hexagonal Cr₄InGePt₂ (space group #187)
functional: ML-r2SCAN
states at Fermi level: 0.453 per eV per atom

orthorhombic Er₂RhIr₃ (space group #65)
functional: ML-r2SCAN
states at Fermi level: 0.61 per eV per atom

tetragonal ordered Ca₀.₅Sr₀.₅Sc₃TiOs₃Sb (space group #129)
functional: ML-r2SCAN
states at Fermi level: 0.360 per eV per atom

trigonal Ta₁₀Nb₂C₁₁ (space group #164)
functional: ML-r2SCAN
states at Fermi level: 0.270 per eV per atom

triclinic SiNbO₂ (space group #2)
functional: ML-r2SCAN
states at Fermi level: 0.125 per eV per atom

Zr3TaPd12 (space group P4/mmm)
functional: ML-r2SCAN
states at Fermi level: 0.392 per eV per atom

monoclinic CrMn₂Pd₆ (space group #12)
functional: ML-r2SCAN
states at Fermi level: 0.554 per eV per atom

orthorhombic Ti₃GaZn₂ (space group #71)
functional: ML-r2SCAN
states at Fermi level: 0.501 per eV per atom